Neural-network predictions for materials that may not exist:

When NaSr3MoO6 (Fdd2) is calculated with ML-r2SCAN+U and HSE06, the static dielectric constant is 16.1.
We ran ML-r2SCAN+U and HSE06 on ZnCu2Mo3O12 (I4cm) and found that its static dielectric constant is 8.1.
When Sn3VO5 (C2/m) is calculated with ML-r2SCAN meta-GGA, the static dielectric constant is 27.9.
When LiScSiO4 (Pnma) is calculated with ML-r2SCAN meta-GGA, the static dielectric constant is 11.3.